crystal; symmetry; method; formation energy [eV/atom]
In1 P2 Pd7 Sb2; I4/mmm; ML-r²SCAN; -0.46
Ca4 F12 Na3; Im-3; ML-r2SCAN+rVV10; -3.61
Mg5 P2 Se2; Pbam; ML-r2SCAN+rVV10; -1.05
O25 P6 Y3 Zn5; C2/c; ML-r2SCAN+U; -2.70